crystal; space group; functional; static ε_r
CaLa₂ZrO₆; C2/m; ML-r2SCAN meta-GGA; 27.8